Estimates for ideal, clean interfaces

Crystal	Method	Remark	Work of separation [J/m²]
Imma BaAg2(011) on I41/amd ScVO4(100)	ML-estimated r2SCAN+rVV10	this method failed a lab check: work of separation	1
Im-3m W(110) on P6/mmm CoSn(0001)	ML-estimated r2SCAN+rVV10	-	5.2
ZnF2(101) (P4_2/mnm) with a NaBiO3(0001) (R-3) overlayer	ML-estimated r2SCAN+rVV10	-	0.4
Cu2ZnGeS4(001) (I-42m) with a BaHI(001) (P4/nmm) overlayer	ML-estimated r2SCAN+rVV10	-	0.2